Neural-network predictions for real and hypothetical materials:

ML-r²SCAN run on BiCr2SbO8 (Cmmm), at 300 K finished: isotopically pure lattice thermal conductivity = 25.4 W/m-K
ML-r²SCAN run on BaLaSe₂F (P4/mmm), 300 K finished: isotopically pure lattice thermal conductivity = 1.55 W/m-K
ML-r2SCAN+rVV10 run on sodium selenide (NaSe₂) (I-42d), 300 K finished: isotopically pure lattice thermal conductivity = 0.48 W/m-K
ML-r2SCAN+rVV10 run on Sc2Si2S7 (P21/c), at 300 K finished: isotopically pure lattice thermal conductivity = 3.3 W/m-K
ML-r2SCAN+U run on Hf₄Sn₃As₂O₁₁ (P2₁/c), 300 K finished: isotopically pure lattice thermal conductivity = 3.9 W/m-K
ML-r2SCAN+rVV10 run on Rb₄Sc₄TeSe₇ (Pmmm), 300 K finished: isotopically pure lattice thermal conductivity = 2.07 W/m-K
ML-r²SCAN run on indium tungsten selenide (In₆W₄Se₁₇) (Fd-3m), 300 K finished: isotopically pure lattice thermal conductivity = 1.64 W/m-K
ML-r²SCAN run on lutetium zirconium oxide (Lu₄Zr₃O₁₂) (P1), temperature: 300 finished: isotopically pure average lattice thermal conductivity at 300 K (r2SCAN, BTE) = 3.4 W/m-K
ML-r²SCAN run on lithium aluminum hydride (Li₃AlH₆) (R-3), 300 K finished: isotopically pure lattice thermal conductivity = 6.9 W/m-K
ML-r2SCAN+rVV10 run on MgWMoN₄H₂ (P3m1) finished: isotopically pure average lattice thermal conductivity at 300 K (r2SCAN, BTE) = 74 W/m-K
ML-r²SCAN run on CsZrHgPtF₁₁ (C2/m), 300 K finished: isotopically pure lattice thermal conductivity = 0.65 W/m-K
ML-r²SCAN run on Ca₅C₂N₄ (Cmce), 300 K finished: isotopically pure lattice thermal conductivity = 2.78 W/m-K